Rough figures, taken from calculations and perturbed at random

β-Ga2O3 (space group C2/m), copper hopping between interstitial positions, charge state +2, unpaired electrons: 1
functional: approximate DFT (r2SCAN)
migration barrier along [0 1 0]: 0.15 eV

WS2 (space group P63/mmc), Cl migration by the vacancy mechanism, bulk 2H, on S's site, paired with a vacancy of S, charge +1
functional: approximate hybrid DFT (HSE06)
remark: At the highest saddle the closed shell isn't the lowest electronic state
migration energy along at least the [1 0 0] direction: 3.68 eV

GaP (space group F-43m), B migration by the interstitial mechanism, zinc-blende, charge +1
functional: approximate DFT (r2SCAN)
energy barrier for three-dimensional migration: 0.68 eV

TiN, vacancy-mediated vanadium diffusion on the titanium sublattice
functional: approximate DFT (r2SCAN)
energy barrier for three-dimensional migration: 3.5 eV

ordered zinc-blende SiGe (space group F-43m), hydrogen hopping between interstitial positions, charge state -1
functional: approximate DFT (r2SCAN)
energy barrier for three-dimensional migration: 1.23 eV

zinc-blende BN (space group F-43m), chromium hopping between interstitial positions, charge state 0
functional: approximate DFT (r2SCAN)
remark: At the highest saddle the closed shell isn't the lowest electronic state
energy barrier for three-dimensional migration: 4.41 eV

WC-type TaN (space group P-6m2), diffusion of the F_N-V_N complex
functional: approximate DFT (r2SCAN)
migration energy in the (0 0 1) plane: 3.39 eV

zircon-type HfSiO4 (space group I41/amd), nitrogen hopping between interstitial positions, charge state -3
functional: approximate DFT (r2SCAN)
migration barrier along [0 1 0]: 1.54 eV

rutile GeO2 (space group P42/mnm), ruthenium hopping between interstitial positions, charge state +2
functional: approximate DFT (r2SCAN)
migration barrier along [1 0 0]: 1.89 eV

SrTiO3 (space group I4/mcm), Cr migration by the interstitial mechanism, tetragonal, charge +2, unpaired electrons: 4
functional: approximate DFT (r2SCAN)
remark: The search reached its limit of time before it had tried every likely hop, so a lower path is likelier than usual; The lowest form's or the saddle's largest moves, in the smaller cell and then in HSE06, add up to over 0.8 Å, so HSE06's value is less sure
energy barrier for three-dimensional migration: 1.05 eV

fluorite-type CaF2 (space group Fm-3m), platinum hopping between interstitial positions, charge state +2
functional: approximate DFT (r2SCAN)
energy barrier for three-dimensional migration: 2.4 eV

GaAs (space group F-43m), Au migration by the interstitial mechanism, zinc-blende, charge +1
functional: approximate hybrid DFT (HSE06)
energy barrier for three-dimensional migration: 0.21 eV

Pt (space group Fm-3m), H migration by the interstitial mechanism, fcc
functional: approximate DFT (r2SCAN)
energy barrier for three-dimensional migration: 0 eV

rock-salt ZrN (space group Fm-3m), diffusion of the Pt_Zr-V_Zr complex
functional: approximate DFT (r2SCAN)
energy barrier for three-dimensional migration: 2.9 eV

rutile SnO2 (space group P42/mnm), diffusion of the W_Sn-V_Sn complex, charge state -2
functional: approximate hybrid DFT (HSE06)
migration barrier along [0 0 1]: 3.94 eV

polar orthorhombic HfO2 (space group Pca21), magnesium hopping between interstitial positions, charge state +2
functional: approximate DFT (r2SCAN)
migration barrier along [0 0 1]: 2.58 eV

fluorite-type CoSi2 (space group Fm-3m), fluorine hopping between interstitial positions
functional: approximate DFT (r2SCAN)
remark: The final single points moved r2SCAN's barrier by -0.30 eV, so it depends on the k-points, or on which electronic state a run finds
energy barrier for three-dimensional migration: 1.78 eV

AlAs (space group F-43m), Se migration by the vacancy mechanism, zinc-blende, on As's site, paired with a vacancy of As, charge -2
functional: approximate DFT (r2SCAN)
energy barrier for three-dimensional migration: 3.19 eV

ordered zinc-blende InGaAs2 (space group P-4m2), calcium hopping between interstitial positions, charge state +2
functional: approximate hybrid DFT (HSE06)
migration energy in the (0 0 1) plane: 1.45 eV

hexagonal La2O3 (space group P-3m1), diffusion of the Ca_La-V_La complex, charge state -4
functional: approximate DFT (r2SCAN)
remark: The guest and the vacancy have formal charges of one sign, so they may repel, and be kept together only by the definition
migration energy in the (0 0 1) plane: 1.82 eV

InP (space group F-43m), Ga migration by the interstitial mechanism, zinc-blende, charge +1
functional: approximate DFT (r2SCAN)
energy barrier for three-dimensional migration: 1.07 eV

BAs (space group F-43m), N migration by the interstitial mechanism, zinc-blende, charge +1
functional: approximate DFT (r2SCAN)
energy barrier for three-dimensional migration: 1.67 eV

Si (space group Fd-3m), In migration by the interstitial mechanism, diamond-cubic, charge +1
functional: approximate DFT (r2SCAN)
energy barrier for three-dimensional migration: 0.68 eV

AlN (space group P63mc), Zn migration by the interstitial mechanism, wurtzite, charge +2
functional: approximate DFT (r2SCAN)
migration energy in the (0 0 1) plane: 0.41 eV

ZnTe, diffusion of the Li_Zn-V_Zn complex, charge state -3
functional: approximate DFT (r2SCAN)
remark: The guest and the vacancy have formal charges of one sign, so they may repel, and be kept together only by the definition
energy barrier for three-dimensional migration: 1.65 eV

3C-SiC (space group F-43m), diffusion of the Sb_Si-V_Si complex, charge state +1, unpaired electrons: 2
functional: approximate hybrid DFT (HSE06)
energy barrier for three-dimensional migration: 6.44 eV

Ir, fluorine hopping between interstitial positions
functional: approximate DFT (r2SCAN)
energy barrier for three-dimensional migration: 1.38 eV

ordered ferroelectric HfZrO4 (space group Pc), sulfur hopping between interstitial positions, charge state -2
functional: approximate hybrid DFT (HSE06)
remark: In r2SCAN a form with the displaced host atom further from the guest, or the host further rearranged, lies up to 0.2 eV below the lowest compact form
migration energy in the (0 1 0) plane: 1.23 eV

corundum Al2O3 (space group R-3c), diffusion of the F_O-V_O complex, charge state +1
functional: approximate hybrid DFT (HSE06)
remark: At the highest saddle the closed shell isn't the lowest electronic state
energy barrier for three-dimensional migration: 4.73 eV

Mo, diffusion of the Cu_Mo-V_Mo complex
functional: approximate DFT (r2SCAN)
energy barrier for three-dimensional migration: 1.24 eV

zinc-blende ZnS (space group F-43m), oxygen hopping between interstitial positions, charge state 0
functional: approximate DFT (r2SCAN)
energy barrier for three-dimensional migration: 1.3 eV

β-Si3N4 (space group P63/m), indium hopping between interstitial positions, charge state +1
functional: approximate hybrid DFT (HSE06)
migration barrier along [0 0 1]: 0.38 eV